BaCu<sub>2</sub>S<sub>4</sub>Te (space group No. 152) by ML-r2SCAN+rVV10 (remark: without LO-TO splitting) → highest phonon wavenumber at q = 0 (without LO–TO splitting) 345 cm⁻¹
K2PaF7 (space group C2/c) by ML-r2SCAN (remark: without LO-TO splitting) → highest phonon wavenumber at q = 0 (without LO–TO splitting) 538 cm⁻¹